Estimated by a model fitted to DFT

- Pm-3m NdCd(111) on Pm-3m LaZn(110): estimated r²SCAN+rVV10 work of separation per unit area 1.86 J/m2
- fluorite-structured CoSi2(111)/Cu(001) interface: estimated r²SCAN+rVV10 (remark: this method has passed no lab check, and failed one on pairs that react) interface separation energy 3.27 J/m2
- Ba2Bi2O5(100) [P21/c] covered by PdCu3(100) [Pm-3m]: estimated r²SCAN+rVV10 (remark: this method failed a lab check: work of separation) work of separation per unit area 1.12 J/m2
- BaAg5(10-10) [P6/mmm] covered by TaN(11-20) [P-62m]: estimated r²SCAN+rVV10 work of separation per unit area 1.74 J/m2
- InSb(110) [F-43m] covered by YMg(110) [Pm-3m]: estimated r²SCAN+rVV10 (remark: this method failed a lab check: work of separation) work of separation per unit area 1.66 J/m2
- ScB2(11-20) [P6/mmm] covered by Co2B(211) [I4/mcm]: estimated r²SCAN+rVV10 work of separation per unit area 4.08 J/m2
- SnO(001) [P4/nmm] covered by Ru(10-10) [P63/mmc]: estimated r²SCAN+rVV10 (remark: this method failed a lab check: work of separation) work of separation per unit area 2.02 J/m2
- HoN(100) [Fm-3m] covered by YMg(100) [Pm-3m]: estimated r²SCAN+rVV10 (remark: this method failed a lab check: work of separation) work of separation per unit area 1.99 J/m2
- Pd4S(001) [P-421c] covered by LaCd(100) [Pm-3m]: estimated r²SCAN+rVV10 work of separation per unit area 4.13 J/m2
- TaRu(111) [P4/mmm] covered by NbP(103) [I41md]: estimated r²SCAN+rVV10 work of separation per unit area 3.86 J/m2
- Th(111) [Fm-3m] covered by CuAu(001) [P4/mmm]: estimated r²SCAN+rVV10 work of separation per unit area 3.26 J/m2
- Pm-3m SrHg(100) on P213 FeSi(100): estimated r²SCAN+rVV10 (remark: this method failed a lab check: work of separation) work of separation per unit area 2.14 J/m2